Estimates for ideal, clean interfaces

| Crystal | Theory | Remark | Work of separation W_sep [J/m²] |
|---|---|---|---|
| Pm-3n Nb3Au(111) on P63mc ZnS(0001)A | ML-r2SCAN+rVV10 | this method failed a lab check: work of separation | 2.63 |
| Pm-3m RuAl(111) on Pm-3m TbZn(111) | ML-r2SCAN+rVV10 | - | 4.3 |
| PtP2(110)/SrNb2O6(010) stack | ML-r2SCAN+rVV10 | - | 0.88 |
| YScO3(100)/rhombohedral LaAlO3(11-20) stack | ML-r2SCAN+rVV10 | - | 3.48 |
| CaTiO3(001)/Na(110) interface | ML-r2SCAN+rVV10 | this method failed a lab check: a work of adhesion's change between two substrates | 0.69 |
| MgGeAs2(100)/PtP2(100) stack | ML-r2SCAN+rVV10 | - | 1.5 |
| I-4 BAsO4(100) on F-43m Li2AgSb(110) | ML-r2SCAN+rVV10 | - | 1.07 |
| Zr3Te(110)/Cs2PtC2(10-10) stack | ML-r2SCAN+rVV10 | this method failed a lab check: work of separation | 0.51 |
| Er(0001)/W2B(211) stack | ML-r2SCAN+rVV10 | - | 3.95 |
| CsPbF3(100)/TmOI(001) stack | ML-r2SCAN+rVV10 | - | 0.23 |
| P4mm BaTiO3(100) on I4mm BaSrTi2O6(110) [perovskite (100)] | ML-r2SCAN+rVV10 | - | 2.74 |
| R-3m RbHoO2(0001) on Fm-3m K2PtCl6(111) | ML-r2SCAN+rVV10 | - | 0.5 |
| Pm-3m NiAl(110) on R-3m RbLuSe2(11-20) | ML-r2SCAN+rVV10 | this method failed a lab check: work of separation | 0.75 |
| Co2Al9(101)/CrSb(10-10) stack | ML-r2SCAN+rVV10 | - | 1.81 |
| CoGe(110)/ZrSi2(021) stack | ML-r2SCAN+rVV10 | - | 3.64 |
| PrB6(111)/Ti(10-11) stack | ML-r2SCAN+rVV10 | - | 3.77 |